At the ML-r²SCAN+rVV10 level, two-layer ZrBr$_{2}$ (remark: this method failed a lab check) shows a work of separation of 0.250 J/m². At the ML-r²SCAN+rVV10 level, a-SiZrMgO$_{x}$N$_{y}$ (Si:Zr:Mg = 66:19:15, O:N = 95:5) (remark: a learned potential made the glass) shows a formation energy of -2.97 eV/atom. According to ML-HSE06 + spin-orbit coupling, Zn0.5625Mg0.4375Se/Zn0.5625Mg0.4375S0.3125Se0.6875 on InP(001) (remark: this method failed a lab check) has a hole barrier from the first layer into the second of 0.06 eV. According to ML-r²SCAN+rVV10, monolayer Sb2Te3 on Cd(10-10) has a unrelaxed work of separation of 0.45 J/m². At the ML-GW (G0W0 from r²SCAN) level, Cd2SnHfAs4 [I-4] shows an estimated band gap of 1.20 eV. According to an ML model of the study of a defect (r²SCAN, against HSE06's band edges), interstitial H in Zn2AuAlTe4 [I-42m] (remark: further charges may be stable) has a defect's formation energy in mid-gap, under the growth that favours it of 1.83 eV. According to ML-r²SCAN+rVV10, the (010) surface of CsMgWN3 [Cmcm] has an ionization potential of 2.28 eV. According to ML-r²SCAN+rVV10, La$_{2}$GeTe$_{4}$ [R-3m] has a formation energy of -1.21 eV per atom.